Approximate values from a learned model (not simulated directly)

1. intermetallic ZrCrGa2 (Fm-3m): ML-DFT (r2SCAN) bulk modulus B 107 GPa
2. VSbF5 (C2/c): ML-r2SCAN+U and HSE06 optical permittivity ε_opt 2.6
3. lithium manganese aluminum fluoride (Li2Mn2AlF11) (P-1): ML-r2SCAN+U hole effective mass m_h* 13 m₀
4. strontium rhodium antimonide (SrRh2Sb2) (P63/mmc): ML-DFT (r2SCAN) estimated bandgap energy 0.0 eV
5. intermetallic VWRhPd (I-4m2): ML-DFT (r2SCAN) rigidity modulus 118 GPa
6. a-Al-Sr-La-Zr-O (cation ratio Al:Sr:La:Zr = 35:30:27:8): ML-r2SCAN with HSE06's shift (remark: a learned potential made the glass; this method failed a lab check) estimated Tauc bandgap E_g 5.3 eV
7. Zn18Ga15Co2Si12Ir3 (Cm): ML-DFT (r2SCAN) ΔE_f -0.1 eV per atom
8. FeInO3 (R3c): ML-DFT (r2SCAN) clamped-ion permittivity ε_∞ computed with the r2SCAN functional 5.6
9. barium gold silicide (BaAu5Si2) (Pnma): ML-DFT (r2SCAN) intrinsic resistivity at 300 K 60 uOhm cm
10. ZnGa2O4 (Fd-3m): ML-DFT (r2SCAN) clamped-ion permittivity ε_∞ computed with the r2SCAN functional 3.8
11. magnesium cadmium phosphide (MgCd2P2) (P3m1), B_Cd defect: ML-DD-RSH-CAM (remark: further charges may be stable) acceptor ionization energy (0/1-) 1.2 eV
12. ThP4O12 (I41/acd): ML-hybrid DFT (HSE06) estimated bandgap energy 7.5 eV